These calculated values have been blurred a little, so none is exact.

The trap level E_t − E_v (−/0) for a B vacancy paired with a substitutional C impurity at the B site in hexagonal BN, according to approximate r2SCAN, is 2.80 eV.
For a system consisting of As in Ag at 400 K, the approximate r2SCAN ΔG_seg (bulk → GB) is -0.2 eV.
Within the approximate HSE06 approximation, the binding energy of the complex for neutral pair from neutral constituents (isolated defects minus complex) for a substitutional S impurity at the P site paired with a substitutional N impurity at the P site in InP takes the value about -0.1 eV.
Modelling a substitutional C impurity at the O site paired with a substitutional C impurity at the O site in monoclinic ZrO2 (remark: a level of C_O–C_O may be missing) with approximate PBE0, one finds that the trap level E_t − E_v (0/+) is 3.70 eV.
Turning to Ti solute in Rh at 400 K, the approximate r2SCAN E_seg at the most stable site amounts to about 0.23 eV.
The entry for vacancy-mediated Fe diffusion on the Al sublattice in Al2O3 (C2/m, no. 12, θ-phase, 3- charge state, unpaired electrons: 5) records the approximate r2SCAN highest solute-jump saddle-point energy E_sp as 1.94 eV.
For a Σ = 19 (116) grain boundary in W with B inserted into cavity 2, approximate HSE06 (Ansatz, on a learned potential's structure, coarse mesh) gives the per-defect segregation energy as -4.2 eV.
According to approximate r2SCAN, the energy barrier for migration within the (0 0 1) plane for Ru(i) migration in ZnO (2+ charge state) (remark: At the highest saddle the closed shell isn't the lowest electronic state; If the spin changes on the way, to 4 unpaired electrons, the barrier in r2SCAN in the smaller cell could be as low as 1.13 eV; If the spin changes on the way, to 2 unpaired electrons, the barrier in r2SCAN could be as low as 1.01 eV; If the spin changes on the way, to 2 unpaired electrons, the barrier in HSE06 could be as low as 1.35 eV) equals about 1.9 eV.
The approximate HSE06 functional places the dopant segregation energy (interface minus Ge bulk) for Cu as an interstitial at the interface of Ge on Si(111) (1.95×10¹⁴ per cm²) (remark: another sort of site lies lower) at -0.48 eV.
Within the approximate HSE06 approximation, the trap depth E_c − E_t (2−/−) for Ge on Al's site next to Hf on Al's site in wurtzite AlN (P63mc) takes the value about 0.40 eV.
Question: For a substitutional Y impurity at the Hf site paired with a substitutional Sc impurity at the Hf site in ferroelectric orthorhombic HfO2, what is the binding energy of the complex for Sc(Hf)′ + Y(Hf)′ ⇌ (Sc(Hf)–Y(Hf))′′ (isolated defects minus complex) in approximate HSE06? Answer: -0.25 eV.
In the case of indium substituted for germanium or silicon at the interface of Si0.5Ge0.5 grown on Si(001) (areal density 1.69 × 10¹⁴ cm⁻²) (remark: the alloy is an ordered stand-in), the energy for Ge-site substitution in the second Si0.5Ge0.5 atomic layer with respect to the main interfacial site from approximate r2SCAN is about 0.00 eV.
Note that the approximate r2SCAN unrelaxed W_sep for a-HfO2 with a Co3Zr overlayer (remark: a learned potential made the glass) is 2.86 J m-2.
The VBO (BiTeBr relative to MgPSe3) that approximate r2SCAN+rVV10 with HSE06 band edges assigns to MgPSe3 on BiTeBr (remark: this method failed a lab check: barrier for holes) is -0.48 eV.
Our approximate r2SCAN (VASP, relaxed) estimate of the energy change on segregation from the bulk for selenium replacing silicon at site 1 (surrounded by 1 Co and 4 Si) in atomic plane 2 of sample 1 of an amorphous Co0.50Si0.50 contact on silicon is about -1.3 eV.
The short answer is that the approximate dielectric-dependent hybrid with spin–orbit coupling VBO (BiScO3 relative to YLuO3) for the junction between BiScO3 and YLuO3, strained to KTaO3 (001) is about 0.53 eV.
Entry for a substitutional P atom paired with a substitutional Ga atom in Ge: approximate r2SCAN relative energy of the most stable configuration found at 4.01 Å separation (q = 0, closest pair set to zero) = about 0.25 eV.
